## trigonal Cs$_4$KHg [P3]
ML-DFT-r2SCAN results
interband ε2 (1.5 eV): 3.28

## SrYIr2In2N2 [P4mm]
ML-DFT-r2SCAN results
interband ε2 (1.5 eV): 16.5